ML estimates for known or invented materials (not first-principles results):

Task: estimate the ML-r²SCAN+rVV10 result for amorphous La–Bi–O (34 at.% La, 6 at.% Bi and 60 at.% O) (remark: a learned potential made the glass).
Answer: ΔE_f -3.29 eV per atom